Task: estimate the ML-r2SCAN+U result for a neutral O vacancy in Gd3Ti2Cr3Ge3O18 [Pbam] (O-rich).
Answer: ΔEf 4.47 eV

Task: estimate the ML-r2SCAN+U result for a neutral Ba vacancy in Ba2MnGaO5 [Ima2] (Ba-rich).
Answer: ΔEf 7.35 eV

Q: What does ML-r2SCANh give for a neutral O vacancy in CuV2O6 [C2/c] (O-rich)?
A: The ΔEf is 3.00 eV.

Q: What does ML-r²SCAN give for a neutral Ni vacancy in Cu3Ni3Mo2Zr [#59] (Ni-rich)?
A: The ΔEf is 1.90 eV.

Q: What does ML-r²SCAN give for a neutral In vacancy in In2FeLa6 [#13] (In-rich)?
A: The ΔEf is 1.89 eV.

Q: What does ML-r²SCAN give for a neutral S vacancy in Dy6SeS5 [C2/m] (S-rich)?
A: The ΔEf is 4.61 eV.

Task: estimate the ML-r²SCAN result for a neutral Sc vacancy in Sc3As [#63] (Sc-rich).
Answer: ΔEf 1.71 eV

Q: What does ML-r²SCAN give for a neutral Al vacancy in Al5Ag7Y [#44] (Al-rich)?
A: The ΔEf is 1.07 eV.

Task: estimate the ML-r2SCAN+rVV10 result for a neutral Se vacancy in HgSn2BeMg2Na2Se9 [#15] (Se-rich).
Answer: ΔEf 1.29 eV

Task: estimate the ML-r2SCAN+rVV10 result for a neutral P vacancy in Ga3Na8RbP6 [#62] (P-rich).
Answer: ΔEf 2.61 eV

Q: What does ML-r²SCAN give for a neutral Si vacancy in Al2Ca3Si2 [#143] (Si-rich)?
A: The ΔEf is 2.20 eV.

Q: What does ML-r²SCAN give for a neutral N vacancy in RbVN2 [Fd-3m] (N-rich)?
A: The ΔEf is 3.01 eV.

Task: estimate the ML-r²SCAN result for a neutral Ir vacancy in IrRuBa2O6 [#12] (Ir-rich).
Answer: ΔEf 1.14 eV

Q: What does ML-r²SCAN give for a neutral O vacancy in SnZr3O8 [#215] (O-rich)?
A: The ΔEf is 3.93 eV.

Q: What does ML-r2SCAN+rVV10 give for a neutral Te vacancy in SnTlSc13LiNaTe23 [#4] (Te-rich)?
A: The ΔEf is 1.96 eV.

Q: What does ML-r²SCAN give for a neutral O vacancy in V2InNa3O8 [#12] (O-rich)?
A: The ΔEf is 4.73 eV.